According to ML-r2SCAN+rVV10, Cd(0001) on WSi2(101) (molybdenum disilicide structure) (remark: this method failed a lab check) has a W_sep of 1.5 J/m².
At the ML-r2SCAN+rVV10 level, the NbC(001)/CoAl(110) interface (remark: this method failed a lab check) shows a W_sep of 2.7 J/m².
According to ML-r2SCAN+rVV10, the Ga-terminated Ti2GaC(0001)/Au(111) interface (remark: this method failed a lab check) has a W_sep of 2.5 J/m².
At the ML-r2SCAN+rVV10 level, the PtSi(111)/Re(0001) interface (remark: this method failed a lab check) shows a W_sep of 3.8 J/m².